Estimates from a network trained on simulations for real and hypothetical materials:

crystal & method & remark & Schottky barrier height for electrons [eV] \\
\hline
Mo$_2$N (100) [I4$_1$/amd]/Na$_2$Te (110) [Fm$\bar{3}$m] Schottky contact, fit 2 & ML-r2SCAN+rVV10 with HSE06 band edges & this method failed a lab check & 0.5 \\
Hf (10$\bar{1}$0) [P6$_3$/mmc]/ScTaO$_4$ (110) [P2/c] Schottky contact & ML-r2SCAN+rVV10 with HSE06 band edges & this method failed a lab check & 1.0 \\